Estimates from a network trained on simulations:

When tetragonal O2Sr3Te (space group I4/mmm) is calculated with ML-r²SCAN, the r2SCAN high-frequency relative permittivity is 4.47.

When rhombohedral plutonium selenide (PuSe) (space group R-3m) is calculated with ML-r2SCAN, quasi-harmonic to first order, the r²SCAN orientation-averaged coefficient of linear thermal expansion at 300 K is 12.6 ppm/K.

We ran ML-r²SCAN on monoclinic Au2Ga6In8MgZn6 (space group C2/m) and found that its bulk modulus B0 is 60 GPa.

We ran ML-r2SCAN+rVV10 on triclinic LiNaO21Si10 (space group P-1) and found that its bulk modulus B0 is 41.2 GPa.

When the (112) surface of ScC (space group Pnma) is calculated with ML-GGA-PBEsol, the WF is 3.49 eV.

When wolframite-type zinc molybdenum oxide is calculated with ML-r2SCAN+rVV10, the bulk modulus B0 is 153 GPa.

We ran an ML model of a dielectric-dependent hybrid + spin-orbit coupling on the junction between Sr0.5Pb0.5Zr0.25Ti0.75O3 and KTaO3 on KNb0.5Sb0.5O3(001) (remark: this method failed a lab check) and found that its valence band offset (Sr0.5Pb0.5Zr0.25Ti0.75O3 relative to KTaO3) is 1.00 eV.

We ran ML-r²SCAN on the (001) face of tetragonal BNiRu2 (space group I-4) and found that its WF is 4.96 eV.

When rhombohedral GaPSi2 (space group R3m) is calculated with ML-r²SCAN, the estimated band gap is 0.97 eV.

When the junction between GaSb and InAlAs (In fraction 0.6875) on In0.625Al0.375As(001) is calculated with ML-HSE06 + spin-orbit coupling (remark: this method failed a lab check), the valence band offset (GaSb relative to In0.6875Al0.3125As) is 0.94 eV.

We ran ML-r²SCAN on tetragonal Be2CrN4Zn (space group I-42m) and found that its bulk modulus B0 is 195 GPa.

When monoclinic InO6SbZr (space group P2) is calculated with ML-r2SCAN+rVV10, the bulk modulus B0 is 185 GPa.

When monoclinic Hg2PSb3Sn2 (space group C2) is calculated with ML-HSE, the estimated band gap is 0.00 eV.

When amorphous Zr48Ti26Al18Sc8 oxide is calculated with ML-r²SCAN (remark: a learned potential made the glass), the total dielectric constant (electronic + ionic) is 21.6.

When the (310) surface of SbF5 (space group I4/m) (from the bulk band edges) is calculated with ML-r²SCAN, the IP is 11.22 eV.

When monoclinic C8H10Br2MnP4O2 (space group C2/c) is calculated with ML-r2SCAN+rVV10, the rigidity modulus is 6.5 GPa.

We ran ML-HSE on triclinic Ge2N (space group P1) and found that its estimated band gap is 0.30 eV.

We ran ML-r²SCAN on tetragonal AsNi9Ti2 (space group P4/mmm) and found that its plasma frequency ωp is 2.07 eV.

We ran ML-HSE on Sc on Bi's site in Ba3YSn4BiO12 (space group P2/c) (remark: further charges may be stable) and found that its (+1/0) CTL above the VBM is 0.27 eV.

When P63/mmc Pt2B(0001) on Pmmm KAuO2(011) is calculated with ML-r2SCAN+rVV10 with HSE06 band edges (remark: this method failed a lab check), the n-type barrier height is 1.06 eV.

When monoclinic Cu3SiTe (space group P2_1) is calculated with ML-PBEsol + spin-orbit coupling, the intrinsic resistivity at 300 K is 33.4 uOhm cm.

We ran ML-r2SCAN with HSE06 band edges on ZrGa2 on top of 4H-SiC(0001) (remark: this method failed a lab check) and found that its n-type barrier height is 1.17 eV.

When the Ti-terminated 211 MAX-structured Ti2SnC(0001)–Pt(111) interface is calculated with ML-r2SCAN+rVV10 (remark: this method failed a lab check), the interface separation energy is 6.14 J m-2.

When the junction between ZnTe and MgSTe (Te fraction 0.5625) on Zn0.25Cd0.75Se(001) is calculated with ML-HSE06 + spin-orbit coupling (remark: this method failed a lab check), the valence band offset (ZnTe relative to MgS0.4375Te0.5625) is 0.92 eV.

We ran ML-r2SCAN+rVV10 on the Sr3P2O8(0001) [R-3m]/CaGeN2(001) [I-42d] interface (remark: this method failed a lab check) and found that its work of separation per unit area is 1.06 J m-2.

We ran ML-HSE on orthorhombic Br2F2Si (space group Cmmm) and found that its estimated band gap is 5.77 eV.

When the (10-12) surface of Zr3MoN5 (space group P63/mcm) is calculated with ML-r²SCAN, the surface formation energy is 1.67 J m-2.

When amorphous Al70Zn18Nb12 oxide is calculated with ML-r2SCAN+rVV10 (remark: a learned potential made the glass), the Young's modulus of elasticity is 135 GPa.

When the junction between In0.625Ga0.375P0.625Sb0.375 and In0.3125Al0.6875As0.9375Sb0.0625 on InP(110) is calculated with ML-HSE06 + spin-orbit coupling (remark: this method failed a lab check), the valence band offset (In0.625Ga0.375P0.625Sb0.375 relative to In0.3125Al0.6875As0.9375Sb0.0625) is 0.47 eV.

When orthorhombic ReW5 (space group Cmmm) is calculated with ML-r²SCAN, the plasma frequency ωp is 6.70 eV.

We ran ML-r2SCAN+rVV10 with HSE06 band edges on F-43m CdS(110) on I4/mmm RbAgO(110) and found that its valence band offset (CdS relative to RbAgO) is -0.34 eV.

We ran ML-r2SCAN+rVV10 with HSE06 band edges on an InSe(0001) [P6_3/mmc]/Cu2CdSnTe4(001) [I-42m] junction and found that its valence band offset (InSe relative to Cu2CdSnTe4) is -1.01 eV.